Estimates for ideal, clean interfaces

* Ac(100) on Cu2ZnGeSe4(001): ML-estimated r2SCAN+rVV10 (remark: this method failed a lab check: work of separation) ideal work of separation 2.67 J m⁻²
* R-3m AgScO2(01-12) on Pm-3m Na3OCl(100): ML-estimated r2SCAN+rVV10 ideal work of separation 1.01 J m⁻²